Values estimated by a neural network:

Q: What does ML-HSE06 give for the Ba3P6O6N8(0001) surface [P-3] (from the bulk band edges)?
A: The CBM depth below vacuum is -1.39 eV.

Task: estimate the ML-HSE06 result for the RbClO3(011) surface [Pnma] (from the bulk band edges).
Answer: CBM depth below vacuum 0.27 eV

Q: What does ML-HSE06 give for the VCrS4(112) surface [P-1] (from the bulk band edges)?
A: The CBM depth below vacuum is 5.44 eV.

Q: What does ML-HSE06 give for the SrLa3O(PO4)3(001) surface [P21/m] (from the bulk band edges)?
A: The CBM depth below vacuum is 0.29 eV.

Task: estimate the ML-HSE06 result for the HfS3(10-2) surface [P-1] (from the bulk band edges).
Answer: CBM depth below vacuum 4.32 eV

Q: What does ML-r²SCAN+U give for the LaMnInCo2F12(20-21) surface [P3] (from the bulk band edges)?
A: The CBM depth below vacuum is 3.65 eV.

Q: What does ML-r2SCAN give for the Lu6Ti4O17(10-2) surface [P2/c] (from the bulk band edges)?
A: The CBM depth below vacuum is 3.18 eV.

Task: estimate the ML-r2SCAN result for the S2O5(100) surface [P21] (from the bulk band edges).
Answer: CBM depth below vacuum 4.91 eV